Predictions of a model fitted to DFT for real and hypothetical materials (not calculations)

Task: estimate the ML-DFT (r2SCAN) result for the (111) face of Co₂FeSi in #225.
Answer: work function 4.32 eV